Estimated by a model fitted to DFT

crystal, system, functional, remark, ε(+3/+2) above the valence band maximum [eV]
zinc-blende CdTe, W_Cd-Be_i pair, surrogate HSE06, shallow levels aren't counted, 0.22